Surrogate-model predictions

tetragonal YSi2 (001)/orthorhombic ZrGe2 (001) by estimated r²SCAN+rVV10 → work of separation 1.91 J/m²
Im-3m Mo(110) on P213 CoSi(110) by estimated r²SCAN+rVV10 → work of separation 4.5 J/m²
P21/m Ta2Se3(10-1) on P-31c Ti6O(10-10) by estimated r²SCAN+rVV10 → work of separation 2.1 J/m²
cubic ScAl3 (100)/tetragonal Bi2O2Se (103) by estimated r²SCAN+rVV10 (remark: this method failed a lab check: work of separation) → work of separation 2.03 J/m²